compound  functional  remark  Young's modulus [GPa]
Ca44C42N7O7 glass (ρ = 2.547 g/cm³)  ML-r2SCAN+rVV10  a learned potential made the glass  78
36MgO·31.7SnO2·26.5PbO·5.8In2O3 glass  ML-r2SCAN+rVV10  a learned potential made the glass  80